ML estimates for possibly hypothetical materials (not simulated directly):

With ML-r2SCAN, we obtain for HMgAlO3 (C2/c) (remark: without LO-TO splitting) a highest zone-center phonon of 2611 cm-1.